Neural-network predictions for possibly hypothetical materials (not simulated directly)

[ML-r²SCAN] amorphous HfO2/crystalline W3Zr interface (remark: a learned potential made the glass; this method failed a lab check): EWF = 3.7 eV
[ML-r²SCAN] amorphous ZrO2/HfRu interface, with 7 O/nm² at the interface (remark: a learned potential made the glass; this method failed a lab check): EWF = 3.9 eV
[ML-r²SCAN] amorphous HfO2/largely disordered Tl3Zr interface, with 4.5 O/nm² at the interface (remark: a learned potential made the glass; this method failed a lab check): EWF = 4.1 eV
[ML-r²SCAN] crystalline PdTi on amorphous Al2O3 with 7 O/nm² between them (remark: a learned potential made the glass; this method failed a lab check): EWF = 4.4 eV
[ML-r²SCAN] amorphous HfO2/crystalline Be3Cd interface, with 4.5 O/nm² at the interface (remark: a learned potential made the glass; this method failed a lab check): EWF = 3.6 eV
[ML-r²SCAN] amorphous ZrO2/Pd3Ta interface, with 4.5 O/nm² at the interface (remark: a learned potential made the glass; this method failed a lab check): EWF = 4.6 eV
[ML-r²SCAN] amorphous HfO2/Ir3W interface (remark: a learned potential made the glass; this method failed a lab check): EWF = 4.5 eV
[ML-r²SCAN] crystalline NbMoN2 on amorphous SiO2 (remark: a learned potential made the glass; this method failed a lab check): EWF = 3.6 eV
[ML-r²SCAN] amorphous HfO2/largely disordered LuNb interface, with 7 O/nm² at the interface (remark: a learned potential made the glass; this method failed a lab check): EWF = 3.4 eV
[ML-r²SCAN] amorphous SiO2/AlCo interface (remark: a learned potential made the glass; this method failed a lab check): EWF = 4.0 eV
[ML-r²SCAN] largely disordered BeTa on amorphous Al2O3 (remark: a learned potential made the glass; this method failed a lab check): EWF = 3.8 eV
[ML-r²SCAN] amorphous Al2O3/largely disordered Hf3Be interface (remark: a learned potential made the glass; this method failed a lab check): EWF = 3.6 eV
[ML-r²SCAN] amorphous HfO2/Mg3Ti interface (remark: a learned potential made the glass; this method failed a lab check): EWF = 3.3 eV
[ML-r²SCAN] amorphous Al2O3/largely disordered LuPt interface (remark: a learned potential made the glass; this method failed a lab check): EWF = 3.6 eV
[ML-r²SCAN] amorphous HfO2/Sc3Ti interface (remark: a learned potential made the glass; this method failed a lab check): EWF = 3.4 eV
[ML-r²SCAN] amorphous Al2O3/Zr3Sn interface (remark: a learned potential made the glass; this method failed a lab check): EWF = 3.8 eV
[ML-r²SCAN] amorphous ZrO2/Mn3La interface (remark: a learned potential made the glass; this method failed a lab check): EWF = 3.6 eV
[ML-r²SCAN] amorphous HfO2/crystalline Cd3Sb interface (remark: a learned potential made the glass; this method failed a lab check): EWF = 4.2 eV
[ML-r²SCAN] amorphous Al2O3/largely disordered AlCu interface, with 2 O/nm² at the interface (remark: a learned potential made the glass; this method failed a lab check): EWF = 3.8 eV
[ML-r²SCAN] amorphous HfSiO4/crystalline Y interface, with 7 O/nm² at the interface (remark: a learned potential made the glass; this method failed a lab check): EWF = 3.6 eV
[ML-r²SCAN] amorphous ZrO2/NbSi interface (remark: a learned potential made the glass; this method failed a lab check): EWF = 4.0 eV
[ML-r²SCAN] amorphous Al2O3/crystalline ZrPbN2 interface, with 7 O/nm² at the interface (remark: a learned potential made the glass; this method failed a lab check): EWF = 5.0 eV
[ML-r²SCAN] largely disordered CdPt on amorphous ZrO2 (remark: a learned potential made the glass; this method failed a lab check): EWF = 4.4 eV
[ML-r²SCAN] crystalline Mo3TiN4 on amorphous Al2O3 with 4.5 O/nm² between them (remark: a learned potential made the glass; this method failed a lab check): EWF = 5.4 eV